A fitted model's guesses for materials that may not exist (not first-principles results)

Compound  Symmetry  Theory  me* [m_0]
Na3AlCr2S6  C2/m  ML-r2SCAN  2.2
PO₂  P2₁/m  ML-r²SCAN+rVV10  1.4
CsRbPtS₂  P6₃/mmc  ML-r²SCAN+rVV10  1.0
SrMg₂MoN₄  Pmn2₁  ML-r2SCAN  2.1
Mn₂TlCu₄H₆I  Cmcm  ML-r²SCAN+rVV10  0.8
Rb2NaInBr6  P21/c  ML-r²SCAN+rVV10  0.6
Na₄MoO₂N₂  P1̄  ML-r2SCAN  0.9
Ba₃GaSb₃  Cmce  ML-r²SCAN+rVV10  0.5
Y2Ag2Te3Se  Cm  ML-r²SCAN+rVV10  0.6
Na₂MoF₅  C2/c  ML-r²SCAN+U  0.8
CoV3O8  Iba2  ML-r²SCAN+U  7
BaAl4Sb2O12  I4/m  ML-r2SCAN  0.5